Learned estimates of DFT results for real and hypothetical materials

compound & theory & remark & estimated Tauc gap energy E$_{T}$ [eV] \\
\hline
As$_{0.53}$Te$_{0.24}$Ge$_{0.23}$ glass & ML-r2SCAN with HSE06's shift & a learned potential made the glass; this method failed a lab check & 0.60 \\
Te$_{0.59}$Ta$_{0.21}$Ti$_{0.2}$O$_{2.1}$ glass & ML-r2SCAN with HSE06's shift & a learned potential made the glass; this method failed a lab check & 3.69 \\
B$_{0.52}$Ge$_{0.27}$Zn$_{0.11}$Ta$_{0.1}$O$_{1.68}$ glass & ML-r2SCAN with HSE06's shift & a learned potential made the glass; this method failed a lab check & 5.42 \\
Hf$_{0.59}$Zr$_{0.23}$Zn$_{0.13}$Ba$_{0.05}$O$_{1.82}$ glass & ML-r2SCAN with HSE06's shift & a learned potential made the glass; this method failed a lab check & 5.26 \\
amorphous B61Si20Hf19 oxynitride with 7% N & ML-r2SCAN with HSE06's shift & a learned potential made the glass; this method failed a lab check & 5.72 \\
amorphous Al51La22Y13Hf14 oxide & ML-r2SCAN with HSE06's shift & a learned potential made the glass; this method failed a lab check & 5.85 \\
Sb$_{0.4}$Se$_{0.39}$Ge$_{0.21}$ glass & ML-r2SCAN with HSE06's shift & a learned potential made the glass; this method failed a lab check & 0.56 \\
In$_{0.8}$Ti$_{0.13}$B$_{0.07}$O$_{x}$ glass & ML-r2SCAN with HSE06's shift & a learned potential made the glass; this method failed a lab check & 2.70 \\
silicon hafnium yttrium zirconium oxynitride glass (Si$_{0.67}$Hf$_{0.15}$Y$_{0.11}$Zr$_{0.07}$O$_{0.778}$N$_{0.778}$) & ML-r2SCAN with HSE06's shift & a learned potential made the glass; this method failed a lab check & 3.90 \\
amorphous Al21Ge19Se60 & ML-r2SCAN with HSE06's shift & a learned potential made the glass; this method failed a lab check & 1.86 \\
Y$_{0.58}$Zr$_{0.42}$O$_{1.71}$ glass & ML-r2SCAN with HSE06's shift & a learned potential made the glass; this method failed a lab check & 5.27 \\
amorphous Si49Zr23Sn17Ca11 oxynitride with 28% N & ML-r2SCAN with HSE06's shift & a learned potential made the glass; this method failed a lab check & 3.80 \\
amorphous Al57Si43 oxynitride with 70% N & ML-r2SCAN with HSE06's shift & a learned potential made the glass; this method failed a lab check & 4.58 \\
Si$_{0.72}$Sr$_{0.15}$Al$_{0.13}$O$_{1.78}$ glass & ML-r2SCAN with HSE06's shift & a learned potential made the glass; this method failed a lab check & 6.73 \\
Y$_{0.35}$Nb$_{0.31}$Al$_{0.27}$La$_{0.07}$O$_{1.81}$ glass & ML-r2SCAN with HSE06's shift & a learned potential made the glass; this method failed a lab check & 4.59 \\
Si$_{0.37}$S$_{0.3}$Te$_{0.26}$Sb$_{0.07}$ glass & ML-r2SCAN with HSE06's shift & a learned potential made the glass; this method failed a lab check & 1.38 \\
Si$_{0.46}$Zr$_{0.3}$Al$_{0.24}$O$_{1.88}$ glass & ML-r2SCAN with HSE06's shift & a learned potential made the glass; this method failed a lab check & 5.68 \\
amorphous Ti90Ag10 oxide & ML-r2SCAN with HSE06's shift & a learned potential made the glass; this method failed a lab check & 3.79 \\
sodium barium oxynitride glass (Na$_{0.8}$Ba$_{0.2}$O$_{0.365}$N$_{0.157}$) & ML-r2SCAN with HSE06's shift & a learned potential made the glass; this method failed a lab check & 2.16 \\
Hf$_{0.46}$Al$_{0.24}$Zn$_{0.23}$Ta$_{0.07}$O$_{1.69}$ glass & ML-r2SCAN with HSE06's shift & a learned potential made the glass; this method failed a lab check & 5.11 \\
hafnium silicon yttrium oxynitride glass (Hf$_{0.42}$Si$_{0.38}$Y$_{0.2}$O$_{0.76}$N$_{0.76}$) & ML-r2SCAN with HSE06's shift & a learned potential made the glass; this method failed a lab check & 3.76 \\
Te$_{0.85}$W$_{0.15}$O$_{x}$ glass & ML-r2SCAN with HSE06's shift & a learned potential made the glass; this method failed a lab check & 3.51 \\
amorphous Si70Ag20B10 oxide & ML-r2SCAN with HSE06's shift & a learned potential made the glass; this method failed a lab check & 5.04 \\
Sb$_{0.73}$S$_{0.27}$ glass & ML-r2SCAN with HSE06's shift & a learned potential made the glass; this method failed a lab check & 0.36 \\
Se$_{0.51}$Te$_{0.45}$Ni$_{0.04}$ glass & ML-r2SCAN with HSE06's shift & a learned potential made the glass; this method failed a lab check & 0.74 \\
amorphous Cu50Y26Si24 oxide & ML-r2SCAN with HSE06's shift & a learned potential made the glass; this method failed a lab check & 4.04 \\
S$_{0.48}$As$_{0.3}$Ga$_{0.22}$ glass & ML-r2SCAN with HSE06's shift & a learned potential made the glass; this method failed a lab check & 1.65 \\
indium silicon oxynitride glass (In$_{0.62}$Si$_{0.38}$O$_{0.776}$N$_{0.61}$) & ML-r2SCAN with HSE06's shift & a learned potential made the glass; this method failed a lab check & 2.54 \\
hafnium aluminum lanthanum strontium oxynitride glass (Hf$_{0.61}$Al$_{0.17}$La$_{0.16}$Sr$_{0.06}$O$_{1.291}$N$_{0.323}$) & ML-r2SCAN with HSE06's shift & a learned potential made the glass; this method failed a lab check & 4.02 \\
Ti$_{0.92}$Y$_{0.08}$O$_{x}$ glass & ML-r2SCAN with HSE06's shift & a learned potential made the glass; this method failed a lab check & 4.04 \\
tin hafnium oxynitride glass (Sn$_{0.64}$Hf$_{0.36}$O$_{1.687}$N$_{0.209}$) & ML-r2SCAN with HSE06's shift & a learned potential made the glass; this method failed a lab check & 2.92 \\
La$_{0.66}$P$_{0.19}$Sr$_{0.15}$O$_{1.62}$ glass & ML-r2SCAN with HSE06's shift & a learned potential made the glass; this method failed a lab check & 5.24 \\